- C22H12S4 (C2/c): ML-r²SCAN and r²SCAN+rVV10 total (electronic + ionic) dielectric constant 4.5